Machine-learning estimates, not calculations

We ran ML-predicted HSE06 on manganese on the carbon site adjacent to titanium on the carbon site in 4H-SiC (P63mc, hexagonal) (remark: shallow levels aren't counted) and found that its E(3+/2+) - E_VBM is 0.35 eV.

We ran ML-estimated HSE06 on a silicon–zinc defect pair (Si_N–Zn_Si) in beta-Si3N4 (P63/m, #176) (remark: shallow levels aren't counted) and found that its E(1+/0) - E_VBM is 2.48 eV.

When a phosphorus–carbon defect pair (P_W–C_i) in 2H-WSe2 is calculated with surrogate HSE06 (remark: shallow levels aren't counted), the E(1+/0) - E_VBM is 1.3 eV.

We ran estimated HSE06 on a molybdenum–sodium defect pair (Mo_Si–Na_Si) in sinoite (Si2N2O) (remark: shallow levels aren't counted) and found that its E(1-/2-) - E_VBM is 3.1 eV.

When an aluminum–iron defect pair (Al_Ce–Fe_i) in ceria (CeO2) (Fm-3m, #225) is calculated with surrogate HSE06 (remark: shallow levels aren't counted), the E(1+/0) - E_VBM is 2.62 eV.

When Mg on B's site next to Zn on B's site in c-BN is calculated with ML-estimated HSE06 (remark: shallow levels aren't counted), the E(1+/0) - E_VBM is 0.22 eV.

When a titanium–zinc defect pair (Ti_Ge–Zn_Ge) in alpha-quartz GeO2 (P3121, #152) is calculated with estimated HSE06 (remark: shallow levels aren't counted), the E(1+/0) - E_VBM is 0.75 eV.

When a selenium–carbon defect pair (Se_O–C_i) in monoclinic ZrO2 is calculated with surrogate HSE06 (remark: shallow levels aren't counted), the E(8+/6+) - E_VBM is 0.19 eV.

We ran ML-estimated HSE06 on a cobalt–lithium defect pair (Co_i–Li_i) in baddeleyite-type HfO2 (remark: shallow levels aren't counted) and found that its E(1+/0) - E_VBM is 4.71 eV.

When Zr on Si's site next to interstitial Be in HfSiO4 (I41/amd) is calculated with ML-HSE06 (remark: shallow levels aren't counted), the E(0/1-) - E_VBM is 6.35 eV.

When Be on In's site next to interstitial H in bixbyite In2O3 (Ia-3) is calculated with ML-estimated HSE06 (remark: shallow levels aren't counted), the E(1+/0) - E_VBM is 0.69 eV.

When Nb on Zn's site next to S on Te's site in ZnTe (F-43m) is calculated with ML-estimated HSE06 (remark: shallow levels aren't counted), the E(1+/0) - E_VBM is 1.25 eV.

We ran ML-estimated HSE06 on a cadmium–magnesium defect pair (Cd_Al–Mg_Al) in rhombohedral LaAlO3 (R-3c, #167) (remark: shallow levels aren't counted) and found that its E(1-/2-) - E_VBM is 0.89 eV.

We ran estimated HSE06 on an aluminum–vacancy defect pair (Al_Ga–Vac_As) in cubic GaAs (remark: shallow levels aren't counted) and found that its E(1+/1-) - E_VBM is 0.83 eV.

When In on Ga's site next to interstitial Co in wurtzite GaN (P63mc) is calculated with ML-predicted HSE06 (remark: shallow levels aren't counted), the E(3+/2+) - E_VBM is 0.09 eV.

When an aluminum–copper defect pair (Al_C–Cu_i) in C (Fd-3m, #227) is calculated with ML-estimated HSE06 (remark: shallow levels aren't counted), the E(1-/2-) - E_VBM is 5.09 eV.

When a carbon–tin defect pair (C_Mo–Sn_Mo) in 2H-MoS2 (P63/mmc, #194) is calculated with ML-predicted HSE06 (remark: shallow levels aren't counted), the E(1-/2-) - E_VBM is 0.62 eV.

When Hf on Sn's site next to Zr on Sn's site in rutile SnO2 (P42/mnm) is calculated with ML-estimated HSE06 (remark: shallow levels aren't counted), the E(1+/0) - E_VBM is 0.3 eV.

We ran surrogate HSE06 on a vacancy–copper defect pair (Vac_Zn–Cu_i) in wurtzite ZnO (P63mc, #186) (remark: shallow levels aren't counted) and found that its E(1+/0) - E_VBM is 0.69 eV.

When a magnesium–strontium defect pair (Mg_Al–Sr_Al) in wurtzite AlN is calculated with ML-predicted HSE06 (remark: shallow levels aren't counted), the E(0/1-) - E_VBM is 1.18 eV.

We ran ML-HSE06 on a manganese–strontium defect pair (Mn_Al–Sr_Al) in alpha-Al2O3 (R-3c, #167) (remark: shallow levels aren't counted) and found that its E(1-/2-) - E_VBM is 4.29 eV.

We ran estimated HSE06 on a gallium–strontium defect pair (Ga_Si–Sr_Si) in α-quartz SiO2 (P3221, #154) (remark: shallow levels aren't counted) and found that its E(2-/3-) - E_VBM is 4.76 eV.

We ran surrogate HSE06 on a cadmium–tellurium defect pair (Cd_Sn–Te_O) in α-SnO (P4/nmm, #129) (remark: shallow levels aren't counted) and found that its E(1+/0) - E_VBM is 0.18 eV.

When Sb on Si's site next to interstitial Co in diamond cubic Si (Fd-3m) is calculated with ML-HSE06 (remark: shallow levels aren't counted), the E(1+/0) - E_VBM is 0.98 eV.

We ran estimated HSE06 on Zr on Mg's site next to interstitial Li in MgO (Fm-3m) (remark: shallow levels aren't counted) and found that its E(3+/2+) - E_VBM is 4.25 eV.

When a lithium–nickel defect pair (Li_In–Ni_In) in zincblende InP is calculated with surrogate HSE06 (remark: shallow levels aren't counted), the E(0/1-) - E_VBM is 0.31 eV.

When P on O's site next to Si on O's site in beta-Ga2O3 (C2/m) is calculated with ML-HSE06 (remark: shallow levels aren't counted), the E(7+/5+) - E_VBM is 0.87 eV.

When B on Zn's site next to interstitial H in zinc-blende ZnSe (F-43m) is calculated with ML-predicted HSE06 (remark: shallow levels aren't counted), the E(2+/0) - E_VBM is 1.04 eV.

We ran ML-predicted HSE06 on Ag on Si's site next to Se on Ge's site in zinc-blende SiGe (F-43m) (an ordered alloy) (remark: shallow levels aren't counted) and found that its E(0/1-) - E_VBM is 0.81 eV.

We ran ML-predicted HSE06 on a chlorine–zirconium defect pair (Cl_As–Zr_Al) in B3 AlAs (remark: shallow levels aren't counted) and found that its E(3+/2+) - E_VBM is 0.69 eV.

We ran ML-HSE06 on a niobium–scandium defect pair (Nb_Y–Sc_Y) in cubic Y2O3 (Ia-3, #206) (remark: shallow levels aren't counted) and found that its E(1+/0) - E_VBM is 4.17 eV.

When a hafnium–sulfur defect pair (Hf_Ga–S_As) in CuAu-type In0.5Ga0.5As (long-range-ordered alloy) is calculated with ML-predicted HSE06 (remark: shallow levels aren't counted), the E(2+/0) - E_VBM is 0.49 eV.